Machine-learning estimates, not calculations

Crystal & Functional & Remark & Work of separation W$_{sep}$ [J/m²] \\
\hline
Nb$_{3}$Sn(111) (Pm-3n) covered by SiTe$_{2}$(0001) (P-3m1) & ML-predicted r2SCAN+rVV10 & - & 2.89 \\
MoS$_{2}$(0001) (P6$_{3}$/mmc) covered by CaTiO$_{3}$(010) (Pnma) & ML-predicted r2SCAN+rVV10 & - & 0.52 \\
Nb(110) coating on TiSi(110) & ML-predicted r2SCAN+rVV10 & this method has passed no lab check, and failed one on pairs that react & 3.46 \\
AgCoO$_{2}$(0001) (P6$_{3}$/mmc) covered by RuP$_{2}$(001) (Pnnm) & ML-predicted r2SCAN+rVV10 & - & 2.2 \\
Mo(110) coating on WSi-terminated W$_{5}$Si$_{3}$(110) & ML-predicted r2SCAN+rVV10 & this method has passed no lab check, and failed one on pairs that react & 4.93 \\
CuSe$_{2}$(010) (Pnnm) covered by Y$_{2}$BiO$_{2}$(101) (I4/mmm) & ML-predicted r2SCAN+rVV10 & - & 1.32 \\
Y$_{5}$Si$_{3}$(0001) (P6$_{3}$/mcm) covered by Cu(111) (Fm-3m) & ML-predicted r2SCAN+rVV10 & - & 2.51 \\
InBi(001) (P4/nmm) covered by VB(010) (Cmcm) & ML-predicted r2SCAN+rVV10 & - & 2.49 \\
P4/nmm PrOCl(001) on P4/nmm PbClF(001) & ML-predicted r2SCAN+rVV10 & - & 0.63 \\
R-3c IrF3(01-12) on Pmc21 AlGaN2(010) [wurtzite (10-10)] & ML-predicted r2SCAN+rVV10 & - & 1.57 \\
KCuO$_{2}$(110) (Cmcm) covered by HgIn(10-14) (R-3m) & ML-predicted r2SCAN+rVV10 & this method failed a lab check: work of separation & 0.82 \\
Li$_{2}$Se(110) (Fm-3m) covered by YSi(111) (Cmcm) & ML-predicted r2SCAN+rVV10 & this method failed a lab check: work of separation & 0.65 \\